Estimates from a network trained on simulations for possibly hypothetical materials (not calculations)

According to ML-HSE06, Nb2WO6(SO4)2 (space group P-1) has an estimated bandgap energy of 3.62 eV.

At the ML-DD-r2SCANH with spin-orbit coupling level, Al2Na2S6Si7Te9 (space group R3) shows an estimated bandgap energy of 3.02 eV.

According to ML-HSE06, B7BrH7Te (space group Pna21) has an estimated bandgap energy of 3.86 eV.

According to ML-HSE06, Mg2PdCu4 (space group I4/mmm) has an estimated bandgap energy of 0.00 eV.

According to ML-HSE06, Nb4S8Zn (space group F-43m) has an estimated bandgap energy of 0.13 eV.

According to ML-HSE06, Ge8Rb6Te (space group Fmm2) has an estimated bandgap energy of 1.60 eV.

According to ML-HSE06, ClF3H11O2PSi13 (space group P-1) has an estimated bandgap energy of 3.21 eV.

According to ML-HSE06, Cu3MoO6Si2 (space group C2/m) has an estimated bandgap energy of 1.99 eV.